Neural-network predictions for known or invented materials (not calculations)

Task: estimate the ML-r2SCAN result for Nb6CrFeN2 [I4/mmm].
Answer: formation energy from the elements -0.53 eV atom⁻¹

Q: What does ML-r2SCAN give for ordered KHg0.5Zn0.5H2 [I-42m]?
A: The average electron effective mass is 0.64 m_e.

Q: What does ML-r2SCAN with HSE06's shift give for a-TaAlOxNy (Ta:Al = 90:10, O:N = 62:38) (remark: a learned potential made the glass; this method failed a lab check)?
A: The predicted band gap energy by the Tauc method is 3.38 eV.

Task: estimate the ML-r2SCAN result for Zn in the Ta matrix (T = 600 K).
Answer: ΔG_seg at grain boundaries -0.81 eV

Q: What does ML-r2SCAN give for the (110) surface of Hf2Ta2MoC4N [Pmm2]?
A: The surface energy is 2.14 J/m2.

Task: estimate the ML-r2SCAN result for the amorphous Al2O3–crystalline Al3CaN4 interface, with 4.5 O/nm² at the interface (remark: a learned potential made the glass; this method failed a lab check).
Answer: gate electrode EWF 4.11 eV

Task: estimate the ML-r2SCAN+rVV10 result for AgAuInGaTe4 [I-4].
Answer: G 15.8 GPa

Q: What does ML-HSE06 + spin-orbit coupling give for the Ga0.5625In0.4375As/In0.4375Al0.5625As0.5P0.5 heterojunction, (001) orientation, at the in-plane lattice constant of In0.25Ga0.75As (remark: this method failed a lab check)?
A: The valence band step from In0.4375Al0.5625As0.5P0.5 to In0.4375Ga0.5625As is 0.58 eV.